Within ML-r2SCAN+rVV10, K(110) on LaOBr(001) (matlockite structure) (remark: this method failed a lab check) is found to have an interface separation energy of 0.2 J/m^2.
Within ML-r2SCAN+rVV10, the Zr(0001)/ZrN(110) (rock salt type) interface (remark: this method failed a lab check) is found to have an interface separation energy of 4.0 J/m^2.
Within ML-r2SCAN+rVV10, Ta(110) on W2C(101) (ζ-Fe2N structure) (remark: this method failed a lab check) is found to have an interface separation energy of 5.1 J/m^2.
the Ca(001)/CdF<sub>2</sub>(111) (fluorite type) interface was studied in ML-r2SCAN+rVV10 (remark: this method failed a lab check), where its interface separation energy equals 2.4 J/m^2.
the CuAu(101)/Al<sub>2</sub>O<sub>3</sub>(100) (β-gallia structure) interface was studied in ML-r2SCAN+rVV10 (remark: this method failed a lab check), where its interface separation energy equals 0.6 J/m^2.
Within ML-r2SCAN+rVV10, the Ni(001)/B-terminated Mo<sub>2</sub>B(001) (CuAl2 type) interface (remark: this method failed a lab check) is found to have an interface separation energy of 4.9 J/m^2.
the Al<sub>3</sub>Sc(111)/B-terminated Ta<sub>2</sub>B(001) (CuAl2 type) interface was studied in ML-r2SCAN+rVV10 (remark: this method failed a lab check), where its interface separation energy equals 3.4 J/m^2.
Within ML-r2SCAN+rVV10, the RuAl(110)/SrMoO<sub>3</sub>(110) (cubic perovskite type) interface (remark: this method failed a lab check) is found to have an interface separation energy of 2.2 J/m^2.
TiN(001) on Mg-ended MgB2(0001) (aluminium diboride structure) was studied in ML-r2SCAN+rVV10 (remark: this method failed a lab check), where its interface separation energy equals 1.5 J/m^2.
the Rh(111)/NbSi<sub>2</sub>(0001) (C40 type) interface was studied in ML-r2SCAN+rVV10 (remark: this method failed a lab check), where its interface separation energy equals 5.4 J/m^2.
Within ML-r2SCAN+rVV10, the Sn(100)/O-terminated PdCoO<sub>2</sub>(0001) (delafossite type) interface (remark: this method failed a lab check) is found to have an interface separation energy of 2.3 J/m^2.
the Sr(111)/InTaO<sub>4</sub>(010) (wolframite type) interface was studied in ML-r2SCAN+rVV10 (remark: this method failed a lab check), where its interface separation energy equals 2.1 J/m^2.
Within ML-r2SCAN+rVV10, the Cd(0001)/SrO(110) (rock salt type) interface (remark: this method failed a lab check) is found to have an interface separation energy of 1.2 J/m^2.
Within ML-r2SCAN+rVV10, the Ag(001)/B-terminated NbB<sub>2</sub>(0001) (aluminium diboride type) interface (remark: this method failed a lab check) is found to have an interface separation energy of 2.4 J/m^2.
the Rh(001)/ReB<sub>2</sub>(11−20) (rhenium diboride type) interface was studied in ML-r2SCAN+rVV10 (remark: this method failed a lab check), where its interface separation energy equals 5.6 J/m^2.
Within ML-r2SCAN+rVV10, the Ba(110)/CaF<sub>2</sub>(111) (fluorite type) interface (remark: this method failed a lab check) is found to have an interface separation energy of 0.3 J/m^2.